# Values estimated by a neural network for possibly hypothetical materials

When the (111) face of Ta2Sr5O10 (Cmc2_1) is calculated with ML-r2SCAN meta-GGA, the IP is 4.19 eV.

When a-HfSiO4 with a largely disordered Zr overlayer is calculated with ML-r2SCAN meta-GGA (remark: a learned potential made the glass), the unrelaxed W_sep is 3.18 J/m2.

When In5Rh3Tm2 (C2/c) is calculated with ML-r2SCAN meta-GGA, the ΔE_f is -0.67 eV/atom.

When interstitial Al diffusion in r-Al2Ti (path: the easiest) is calculated with ML-r2SCAN on a learned potential's paths, the barrier height for migration is 0.44 eV.

We ran ML-r2SCAN meta-GGA on Li2CsSb (P-3m1) and found that its r2SCAN electronic dielectric constant is 5.82.

When Rh7Sc (Fm-3m) is calculated with ML-r2SCAN meta-GGA, the electron-phonon resistivity at 300 K is 8.6 uOhm cm.

We ran ML-DFT (PBEsol) on Ir6Ni2Co3 (P-1) and found that its electron-phonon resistivity at 300 K is 40.2 uOhm cm.

We ran ML-r2SCAN with HSE06's shift on glassy 70.5ZrO2-24.2SiO2-5.3La2O3 (mol%) (remark: a learned potential made the glass; this method failed a lab check) and found that its estimated Tauc gap is 5.33 eV.